Estimates, from a fitted model

For each compound: ML-estimated Debye temperature [kelvins]; ML-estimated thermal conductivity [W/(m K)]; ML-estimated formation enthalpy [eV/atom]
Na3DySb2 is 241 1.55 -0.74
SrEu2CuS5 is 261 1.38 -1.82
CeCr<sub>2</sub>Si<sub>2</sub>N is 479 5.4 -0.76
caesium selenide (Cs<sub>2</sub>Se) is 114 0.78 -1.32
manganese disilicide (MnSi<sub>2</sub>) is 729 10.3 -0.28
YbGeCl is 243 4.99 -1.56
BaSm<sub>2</sub>O<sub>4</sub> is 359 1.91 -3.56
Ce<sub>3</sub>Ge<sub>4</sub>Pd<sub>3</sub> is 255 4.08 -0.94
hexagonal Fe<sub>2</sub>Ge [No. 194] is 345 8.8 -0.08
Yb<sub>0.05</sub>Ca<sub>0.95</sub>Ru<sub>1.085</sub>Ni<sub>0.785</sub>P<sub>2</sub> is 371 14.7 -0.89
TaNiAs<sub>2</sub> is 339 9.0 -0.47
Lu<sub>2</sub>Co<sub>12</sub>P<sub>7</sub> is 455 3.44 -0.79
Rb<sub>7</sub>GaPt<sub>3</sub>S<sub>8</sub> is 174 0.86 -1.08
CaPdRh is 284 31.9 -0.55
NaY<sub>2</sub>MnF<sub>9</sub> is 391 1.79 -3.86
InPr₁₂Ti₇ is 187 1.13 -0.14